Surrogate-model predictions

compound, theory, remark, W_sep [J m-2]
gallium antimonide (111)B/Ag2BaS2(0001) interface, ML-estimated r2SCAN+rVV10, -, 1
ruthenium(10-10)/PdP2O6(010) interface, ML-estimated r2SCAN+rVV10, this method failed a lab check: work of separation, 1.2
R-3 MgPdF6(01-12) on I41/a BaWO4(101), ML-estimated r2SCAN+rVV10, -, 0.4
Fd-3m NdMg2(100) on F-43m ZnTe(100), ML-estimated r2SCAN+rVV10, this method failed a lab check: work of separation, 1.9
lithium(100)/gadolinium vanadate (110) interface, ML-estimated r2SCAN+rVV10, this method failed a lab check: work of separation, 1.5
aluminum(001)/yttrium orthovanadate (110), ML-estimated r2SCAN+rVV10, this method failed a lab check: a work of adhesion's change between two substrates, 0.9
I-4 ZnAl2Se4(100) on I41/a SrZnF4(001), ML-estimated r2SCAN+rVV10, -, 0.3
sodium(111)/silicon(111) interface, ML-estimated r2SCAN+rVV10, this method failed a lab check: work of separation, 1.8